Crystal, Functional, Remark, Elastic modulus [GPa]
Ge44Sb26Sn30 glass, ML-r²SCAN+rVV10, a learned potential made the glass, 52